Machine-learning estimates, not calculations

* Fm-3m Ag(100) on Pm-3m FeRh(110): estimated r2SCAN+rVV10 interface separation energy 2.76 J/m²
* Cmcm CsCuO (110) covered by Fm-3m Al (100): estimated r2SCAN+rVV10 (remark: this method failed a lab check: work of separation) interface separation energy 0.41 J/m²
* Fm-3m Th (111) covered by Fm-3m VN (100): estimated r2SCAN+rVV10 interface separation energy 2.47 J/m²
* Cmcm Sr2Ta2O7 (010) covered by Fd-3m Si (110): estimated r2SCAN+rVV10 interface separation energy 0.96 J/m²